ML-r2SCAN predicts that a-ZrO₂ covered by crystalline Au₃Cu (remark: a learned potential made the glass) has a unrelaxed work of separation of 0.56 J/m².
ML-r2SCAN gives Sr3Y on amorphous HfO2 (remark: a learned potential made the glass) a unrelaxed work of separation of 2.90 J/m².